# Values estimated by a neural network for possibly hypothetical materials (not first-principles results)

According to ML-r²SCAN, C₄H₃N₃O₄Zn in Pca2₁, No. 29 has a hole mass of 7.2 m_e. At the ML-r²SCAN level, CdZnSn2GeTe5 in R3m shows a hole mass of 0.40 m_e. According to ML-r²SCAN, WEu₂Rb₄Ge₄O₁₆ in P1̄, No. 2 has a hole mass of 20.4 m_e. At the ML-r²SCAN level, La₄Ge₂O₇Se₃ in C2, No. 5 shows a hole mass of 1.29 m_e. According to ML-r²SCAN, GaAl₃Y₂Sr₆O₁₅ in C2, No. 5 has a hole mass of 5.9 m_e. According to ML-r2SCAN+rVV10, C₁₄H₁₂F₂N₄O₄ in Cc, No. 9 has a hole mass of 10.5 m_e. According to ML-r2SCAN+U, Y₁₁W₁₂O₄₈B in Cm, No. 8 has a hole mass of 10.0 m_e. According to ML-r²SCAN, BeSiAs₂ in P4̄m2, No. 115 has a hole mass of 0.35 m_e. At the ML-r²SCAN level, Ni₂ZnRb₃At₃O₁₈ in C2, No. 5 shows a hole mass of 14.4 m_e. According to ML-r2SCAN+rVV10, C₁₈H₁₈N₄O₆ in P1, No. 1 has a hole mass of 8.8 m_e. At the ML-r²SCAN level, YLuMg2SnO7 in P2 shows a hole mass of 4.1 m_e. According to ML-r2SCAN+U, V₂CdO₄ in I4₁/a, No. 88 has a hole mass of 7.2 m_e. According to ML-r2SCAN+U, MnLa₃O₆ in Cmc2₁, No. 36 has a hole mass of 11.4 m_e. According to ML-r²SCAN, Th₃As₂N₂ in R3̄m, No. 166 has a hole mass of 0.73 m_e. According to ML-HSE06 with spin-orbit coupling where it matters, averaged at 300 K, over all directions, SnAl₂ZnN₄ in Pmn2₁, No. 31 has a mean hole mass in HSE06 of 1.38 mₑ. At the ML-r²SCAN level, In₃Ca₄F₁₇ in Im3̄m, No. 229 shows a hole mass of 10.5 m_e. According to ML-r2SCAN+U, Co3Mn3Sb2O16 in P1 has a hole mass of 8.6 m_e. According to ML-r²SCAN, Lu₃CeTe₆ in P4̄, No. 81 has a hole mass of 3.7 m_e. According to ML-r2SCAN+U, PtMgNd₂O₆ in P2₁/c, No. 14 has a hole mass of 2.54 m_e. At the ML-r2SCAN+rVV10 level, Bi₂In₂Tl₃Sc₂K₃Se₁₂ in P2/m, No. 10 shows a hole mass of 0.58 m_e. At the ML-r2SCAN+rVV10 level, MgSr₂Cl₆ in P3̄, No. 147 shows a hole mass of 2.76 m_e. At the ML-r2SCAN+rVV10 level, NbPb₂PS₆ in P6₃, No. 173 shows a hole mass of 1.52 m_e. At the ML-r²SCAN level, NpBa₂Rb₁₂K₃O₁₂ in C2/m, No. 12 shows a hole mass of 16.3 m_e. According to ML-r2SCAN+rVV10, TlInIr2Br12 in Pca21 has a hole mass of 6.1 m_e.